Machine-learning estimates, not calculations

## trigonal ZrTe2(0001) covered by hexagonal Nb3Se4(10-10)
estimated r²SCAN+rVV10 results
work per unit area to separate the interface into two free surfaces: 0.9 J/m2

## trigonal CaCd2Sb2(01-11) covered by hexagonal close-packed Os(0001)
estimated r²SCAN+rVV10 results
remark: this method failed a lab check: work of separation
work per unit area to separate the interface into two free surfaces: 2.3 J/m2

## P-3m1 MgCl2(0001) on Pmn21 Cu2MgSiSe4(110)
estimated r²SCAN+rVV10 results
work per unit area to separate the interface into two free surfaces: 0.2 J/m2

## C49 ZrSi2(001) covered by B2 HoHg(110)
estimated r²SCAN+rVV10 results
work per unit area to separate the interface into two free surfaces: 2.4 J/m2

## cubic SrSe(100) covered by ε-ZnO2H2(101)
estimated r²SCAN+rVV10 results
work per unit area to separate the interface into two free surfaces: 0.5 J/m2

## tetragonal BaSe3(101) covered by trigonal MgI2(0001)
estimated r²SCAN+rVV10 results
work per unit area to separate the interface into two free surfaces: 0.2 J/m2

## orthorhombic CsS(011) covered by hexagonal Sc5Ge3(10-10)
estimated r²SCAN+rVV10 results
remark: this method failed a lab check: work of separation
work per unit area to separate the interface into two free surfaces: 1.8 J/m2

## Im-3m Mo(111) on Cmcm AgCuS(001)
estimated r²SCAN+rVV10 results
remark: this method failed a lab check: work of separation
work per unit area to separate the interface into two free surfaces: 3.2 J/m2

## R-3m LiPb(11-20) on F-43m YNiSb(110)
estimated r²SCAN+rVV10 results
remark: this method failed a lab check: work of separation
work per unit area to separate the interface into two free surfaces: 1.5 J/m2

## triclinic Nb2Se9(010) covered by cubic ScSb(100)
estimated r²SCAN+rVV10 results
remark: this method failed a lab check: work of separation
work per unit area to separate the interface into two free surfaces: 0.7 J/m2

## hexagonal AlN(10-10) covered by cubic LaNi2(111)
estimated r²SCAN+rVV10 results
remark: this method failed a lab check: work of separation
work per unit area to separate the interface into two free surfaces: 2 J/m2

## trigonal SnSe2(0001) covered by fcc Cu(111)
estimated r²SCAN+rVV10 results
remark: this method failed a lab check: work of separation
work per unit area to separate the interface into two free surfaces: 1.4 J/m2

## cubic RbI(110) covered by face-centered cubic Al(100)
estimated r²SCAN+rVV10 results
remark: this method failed a lab check: work of separation
work per unit area to separate the interface into two free surfaces: 0.3 J/m2

## cubic CdS(110) covered by hexagonal Zr(10-11)
estimated r²SCAN+rVV10 results
remark: this method failed a lab check: work of separation
work per unit area to separate the interface into two free surfaces: 2.6 J/m2

## hexagonal close-packed Os(10-10) covered by γ-Ni(110)
estimated r²SCAN+rVV10 results
work per unit area to separate the interface into two free surfaces: 4.5 J/m2

## tetragonal Na2HgO2(001) covered by full-Heusler Co2FeSi(111)
estimated r²SCAN+rVV10 results
remark: this method failed a lab check: work of separation
work per unit area to separate the interface into two free surfaces: 1.1 J/m2

## orthorhombic Ca2Ge(001) covered by rhombohedral InF3(01-12)
estimated r²SCAN+rVV10 results
work per unit area to separate the interface into two free surfaces: 2.2 J/m2

## Mg(0001)/Ca-terminated orthorhombic perovskite-structured CaSnO3(010) interface
estimated r²SCAN+rVV10 results
remark: this method failed a lab check: a work of adhesion's change between two substrates
reversible work per unit area to separate the interface into two free surfaces: 1 J/m2

## Pm-3m ZrIr3(100) on I4/m Nb5Se4(110)
estimated r²SCAN+rVV10 results
work per unit area to separate the interface into two free surfaces: 2.8 J/m2

## Fd-3m LuIr2(100) on I-42d CuAlTe2(001)
estimated r²SCAN+rVV10 results
remark: this method failed a lab check: work of separation
work per unit area to separate the interface into two free surfaces: 2.2 J/m2

## orthorhombic YGe(111) covered by face-centered cubic Th(100)
estimated r²SCAN+rVV10 results
work per unit area to separate the interface into two free surfaces: 2 J/m2

## cubic MgS(100) covered by cubic Mo3Ge(100)
estimated r²SCAN+rVV10 results
remark: this method failed a lab check: work of separation
work per unit area to separate the interface into two free surfaces: 1.1 J/m2

## tetragonal Cu2CdGeSe4(001) covered by tetragonal Ga2AsP(001) [zincblende (100)]
estimated r²SCAN+rVV10 results
work per unit area to separate the interface into two free surfaces: 1.6 J/m2

## P63/mmc Ti2GaN(0001) on P42/mnm CoGa3(001)
estimated r²SCAN+rVV10 results
work per unit area to separate the interface into two free surfaces: 4.1 J/m2